crystal & symmetry & case & functional & remark & result \\
\hline
β-Ga2O3/β-Al1.5In0.5O3 on β-Al1.25In0.25Ga0.5O3(001) & - & - & an ML model of a dielectric-dependent hybrid+SOC & this method failed a lab check & electron barrier from the first layer into the second 0.78 eV \\
TeOF2 & P2_1 & neutral F monovacancy (VF), fluorine-rich environment & ML-r2SCAN & - & formation energy 3.91 eV \\
Ba3Co5 & Cmcm & Ba–Co antisite pair, charge: 0 & ML-r2SCAN & - & energy to exchange two nearby atoms 2.91 eV \\
Cu2SnTe2 & C2/c & Sn and Cu on each other's sites, charge: 0 & ML-r²SCAN+rVV10 & - & energy to exchange two nearby atoms 1.29 eV \\
Ta5Cu3 (110) & I4/mcm & - & ML-r2SCAN & - & surface energy 2.61 J/m2 \\
sillenite bismuth silicon oxide & - & substitutional In impurity at the Si site (InSi) & an ML model of the study of a defect (r²SCAN, against HSE06's band edges) & further charges may be stable & defect's formation energy in mid-gap, under the growth that favours it 0.51 eV \\
Hf2IrMn3 & R-3m & - & ML-r2SCAN & - & bulk modulus 134 GPa \\
Cs2AcPuO6 & Fm-3m & Ac and Cs on each other's sites, charge: 0 & ML-r2SCAN & - & energy to exchange two nearby atoms 1.22 eV \\
NaGaP & P-3m1 & - & ML-r2SCAN & without LO-TO splitting & highest zone-center phonon 325 cm-1 \\
non-crystalline SiO2-SrO-MgO (22 mol% SrO and 10 mol% MgO, balance SiO2) & - & - & ML-r2SCAN & a learned potential made the glass & formation energy -3.02 eV/atom \\
BaAgScTe3 & P4/m & - & ML-r²SCAN+rVV10 & without LO-TO splitting & highest zone-center phonon 206 cm-1 \\
CaIn2Br8 & C2/m & - & ML-HSE06 & - & estimated band gap 3.61 eV \\
non-crystalline As36Se32Ga23Sn9 & - & - & ML-r²SCAN+D3 & a learned potential made the glass & estimated gap without tail states 1.53 eV \\
Na(H2SeO3)(HSeO3) & Pc & - & ML-r2SCAN & - & static dielectric constant 6.7 \\
non-crystalline Te39Se27Ge21Sb13 & - & - & ML-r²SCAN with HSE06's shift & a learned potential made the glass; this method failed a lab check & estimated Tauc gap 0.88 eV \\
Na2NiIn & Fm-3m & - & ML-r2SCAN & - & plasma frequency 5.34 eV \\
CaTc on amorphous Al2O3 & - & - & ML-r2SCAN & a learned potential made the glass; this method failed a lab check & effective work function 3.28 eV \\
LaCaIn2 & Pmmm & - & ML-r2SCAN & - & plasma frequency 3.72 eV \\
non-crystalline Si0.48Sc0.34Lu0.18O0.71N0.68 & - & - & ML-r²SCAN+rVV10 & a learned potential made the glass & density 4.45 g/cm³ \\
FrHCl2 & P6_222 & - & ML-r²SCAN+rVV10 & - & hole mass 3.8 m_e \\
ThCu2Si & P6_3/mmc & - & ML-r2SCAN & - & bulk modulus 123 GPa \\
BaCaFe2O5 & P4/mmm & (001) surface & ML-r²SCAN+U & - & surface energy 0.96 J/m2 \\
amorphous SiO2/HfO2 with an oxide layer of 50% Lu and 50% Y & - & - & ML-r2SCAN & a learned potential made the glass; this method failed a lab check; the HfO2 is largely crystalline & threshold shift -0.312 V \\
CrKNiCuH4 (112) & I-4m2 & - & ML-r2SCAN & - & surface energy 0.46 J/m2 \\